Machine-learning estimates, not calculations

With ML-estimated HSE06, we obtain for Na on Hf's site next to W on Hf's site in monoclinic HfO2 (P21/c) a binding energy E_b ((Na_Hf-W_Hf)^{-3} from Na_Hf^{-3} + W_Hf^{0}, energy released on pairing) of 0.17 eV.